Approximate values from a learned model for real and hypothetical materials (not calculations)

When Mg4OCl6 (P63mc) is calculated with ML-r2SCAN, the predicted band-gap energy is 5.86 eV.